{"compound": "CaAu2In intermetallic", "space_group": "Fm-3m, cubic", "system": "(100) facet", "method": "ML-DFT-r2SCAN", "adsorption energy of NH3 by r2SCAN [eV]": -0.79}
{"compound": "lutetium nickel iron sulfide Lu3NiFeS7", "space_group": "P6_3, hexagonal", "method": "ML-DFT-r2SCAN", "remark": "without LO-TO splitting", "highest zone-center phonon [cm-1]": 384}
{"compound": "hafnium molybdenum oxide Hf7MoO16", "space_group": "I-4m2, tetragonal", "system": "migration of the O vacancy, ion charge: -2, path: the easiest", "method": "ML-HSE06 on a learned potential's paths", "migration barrier [eV]": 0.42}
{"compound": "Au2BaSbAs", "space_group": "P2_1/m, monoclinic", "method": "ML-DFT-r2SCAN", "shear modulus [GPa]": 24.5}
{"compound": "Ba3GdZr3O3", "space_group": "P4/mmm", "method": "ML-DFT-r2SCAN", "shear modulus [GPa]": 31.1}
{"compound": "Fe4Ga8ScB3O24", "space_group": "P2_1, monoclinic", "method": "ML-PBE0", "electronic permittivity": 3.84}
{"compound": "NiSO4 (nickel sulfate)", "space_group": "F-43m, cubic", "system": "(110) facet", "method": "ML-DFT-r2SCAN", "surface energy [J/m2]": 0.33}
{"compound": "K(110) on Ca-ended CaSnO3(010) (orthorhombic perovskite structure)", "method": "ML-r²SCAN+rVV10", "remark": "this method failed a lab check", "work of separation [J/m²]": 0.47}
{"compound": "silver chromium tantalum sulfide Ag2Cr3TaS8", "space_group": "Pmna, orthorhombic", "method": "ML-DFT-r2SCAN", "electron effective mass [m_e]": 0.68}
{"compound": "MgIn6Bi intermetallic", "space_group": "C2/m, monoclinic", "method": "ML-DFT-r2SCAN", "estimated band gap [eV]": 0.00}
{"compound": "zinc tungsten silicon sodium oxide glass (W/(Zn+W+Si+Na) = 0.17, Si/(Zn+W+Si+Na) = 0.13, Na/(Zn+W+Si+Na) = 0.11)", "method": "ML-r²SCAN with HSE06's shift", "remark": "a learned potential made the glass; this method failed a lab check", "estimated Tauc gap [eV]": 3.93}
{"compound": "ErMo3 intermetallic", "space_group": "R-3m, rhombohedral", "system": "(10-10) facet", "method": "ML-DFT-r2SCAN", "surface energy [J/m2]": 2.25}
{"compound": "tantalum niobium silicide Ta2NbSi", "space_group": "P4_2/n, tetragonal", "system": "(210) facet", "method": "ML-DFT-PBEsol", "work function [eV]": 4.14}
{"compound": "yttrium phosphide (100) deposited on scandium dodecaboride (111)", "method": "ML-r²SCAN+rVV10", "remark": "this method failed a lab check", "work of separation [J/m²]": 2.22}
{"compound": "LaRh2 deposited on cadmium selenide (0001)", "method": "ML-DFT-r2SCAN", "interface energy [J/m²]": -0.69}
{"compound": "Zr in Co at 400 K", "method": "ML-DFT-r2SCAN", "free energy of segregation to grain boundaries [eV]": -1.00}
{"compound": "barium zinc oxide Ba3Zn2O5", "space_group": "C2, monoclinic", "system": "(501) facet", "method": "ML-DFT-r2SCAN", "ionization potential [eV]": 3.53}
{"compound": "Ta3AsS3", "space_group": "P6_3/m, hexagonal", "system": "(10-10) facet", "method": "ML-r²SCAN+rVV10", "surface energy [J/m2]": 1.10}
{"compound": "BaCePd2 intermetallic", "space_group": "Pmmn, orthorhombic", "method": "ML-DFT-r2SCAN", "estimated band gap [eV]": 0.00}
{"compound": "LaTa6Sn6", "space_group": "P6/mmm", "method": "ML-DFT-r2SCAN", "bulk modulus [GPa]": 134}
{"compound": "rubidium tin sulfide Rb2Sn2S3", "space_group": "R-3m, rhombohedral", "method": "ML-DFT-r2SCAN", "electronic permittivity": 5.68}
{"compound": "HgAgKGeS4", "space_group": "I-4, tetragonal", "system": "point defect Mg_Ge, in the growth regime where the defect forms most readily", "method": "ML-r²SCAN+rVV10 with HSE06 band edges", "remark": "further charges may be stable", "formation energy with Fermi level in mid gap [eV]": 1.40}
{"compound": "amorphous SiO2/HfO2 gate stack with 50% Be–50% V oxide dipole layer", "method": "ML-DFT-r2SCAN", "remark": "a learned potential made the glass; this method failed a lab check; the HfO2 is largely crystalline", "threshold shift [V]": -0.007}
{"compound": "PtAl(110)/arsenic triselenide (010) interface", "method": "ML-r²SCAN+rVV10 with HSE06 band edges", "remark": "this method failed a lab check", "electron barrier [eV]": 1.16}